Estimates for ideal, clean interfaces

{"compound": "NdGa2(0001) [P6/mmm] covered by Y2C(0001) [R-3m]", "method": "ML-estimated r²SCAN+rVV10", "work of separation [J/m²]": 2.5}
{"compound": "CsCuO(100) [Cmcm] covered by Rb2SnCl6(100) [Fm-3m]", "method": "ML-estimated r²SCAN+rVV10", "work of separation [J/m²]": 0.4}
{"compound": "SrMg2Sb2(0001) [P-3m1] covered by Ti3SiC2(0001) [P63/mmc]", "method": "ML-estimated r²SCAN+rVV10", "remark": "this method failed a lab check: work of separation", "work of separation [J/m²]": 2.1}
{"compound": "BAs(110) [F-43m] covered by Ca3SnO(110) [Pm-3m]", "method": "ML-estimated r²SCAN+rVV10", "work of separation [J/m²]": 1.1}